Estimates for ideal, clean interfaces

With ML-predicted r2SCAN+rVV10, we obtain for I41/a BaWO4(112) on Pm-3m LaAlO3(100) a work of separation per unit area of 1.3 J m-2.
Calculations on cubic MgPd (100) with a tetragonal Hf3Si2 (100) overlayer with ML-predicted r2SCAN+rVV10 yield a work of separation per unit area of 4.15 J m-2.